Machine-learning estimates, not calculations

{"formula": "tantalum", "sg": "Im-3m, no. 229", "case": "V_Ta-mediated Sr_Ta diffusion, bcc", "xc": "ML-predicted r²SCAN", "migration barrier [eV]": 1.24}
{"formula": "silica", "sg": "P3221, no. 154", "case": "vanadium hopping between interstitial positions, α-quartz, net charge 0", "xc": "ML-estimated r²SCAN", "migration barrier [eV]": 0.92}
{"formula": "tungsten diselenide", "sg": "P63/mmc, no. 194", "case": "Au hopping between interstitial positions, bulk 2H, singly negative", "xc": "ML-estimated r²SCAN", "migration barrier [eV]": 1.14}
{"formula": "silicon carbide", "sg": "F-43m, no. 216", "case": "Mg hopping between interstitial positions, 3C, net charge 0", "xc": "ML-HSE06", "migration barrier [eV]": 2}